Estimates for ideal, clean interfaces

We ran ML-estimated r2SCAN+rVV10 on niobium monoxide (100) grown on ThRh3(111) and found that its W_sep is 3.9 J m⁻². When HgIn(01-12) grown on magnesium carbonate (10-14) is calculated with ML-estimated r2SCAN+rVV10 (remark: this method failed a lab check: work of separation), the W_sep is 0.4 J m⁻². We ran ML-estimated r2SCAN+rVV10 on Pm-3m TiIr3(111) on P63mc GaN(0001)B (remark: this method failed a lab check: work of separation) and found that its W_sep is 2.9 J m⁻². We ran ML-estimated r2SCAN+rVV10 on Fd-3m LuRh2(111) on Fmmm Cs2P3(111) (remark: this method failed a lab check: work of separation) and found that its W_sep is 1.3 J m⁻². When Pm-3m NbO(100) on R-3m MoB2(10-11) is calculated with ML-estimated r2SCAN+rVV10, the W_sep is 4.8 J m⁻². When aluminum(110) grown on scandium monotelluride (10-10) is calculated with ML-estimated r2SCAN+rVV10, the W_sep is 0.5 J m⁻². When Co2FeAl(100) grown on palladium monotelluride (10-10) is calculated with ML-estimated r2SCAN+rVV10, the W_sep is 2.4 J m⁻². We ran ML-estimated r2SCAN+rVV10 on AlInN2(010) [wurtzite (10-10)] grown on silicon carbide (110) [F-43m] and found that its W_sep is 2.4 J m⁻². We ran ML-estimated r2SCAN+rVV10 on lanthanum scandate (001) covered by osmium(0001) (remark: this method failed a lab check: a work of adhesion's change between two substrates) and found that its W_sep is 1.6 J m⁻². We ran ML-estimated r2SCAN+rVV10 on terbium arsenide (100) grown on HfIr3(100) and found that its W_sep is 3.8 J m⁻². When silicon(100) grown on tungsten disulfide (0001) is calculated with ML-estimated r2SCAN+rVV10, the W_sep is 0.5 J m⁻². We ran ML-estimated r2SCAN+rVV10 on P-31m Ta2N(0001) on I4/mmm In(101) and found that its W_sep is 3.1 J m⁻². We ran ML-estimated r2SCAN+rVV10 on Pm-3m Ni3Si(111) on Fm-3m Pt(110) and found that its W_sep is 4.1 J m⁻². We ran ML-estimated r2SCAN+rVV10 on Li2AgSb(100) grown on SiC2N4(100) and found that its W_sep is 1.6 J m⁻². We ran ML-estimated r2SCAN+rVV10 on P63/mmc Ta3AlC2(0001) on R-3m B6P(01-12) (remark: this method failed a lab check: work of separation) and found that its W_sep is 5 J m⁻². We ran ML-estimated r2SCAN+rVV10 on niobium carbide (100) grown on germanium selenide (001) (remark: this method failed a lab check: work of separation) and found that its W_sep is 0.6 J m⁻².